Surrogate-model predictions

Compound	Theory	Remark	Ideal work of separation [J/m²]
Ibam Ti6Ge5(010) on P-3m1 Pr2O2S(01-11)	estimated r²SCAN+rVV10	this method failed a lab check: work of separation	1.1
hexagonal K₃Bi (0001) with a hexagonal Ta₃AlC₂ (0001) overlayer	estimated r²SCAN+rVV10	this method failed a lab check: work of separation	0.9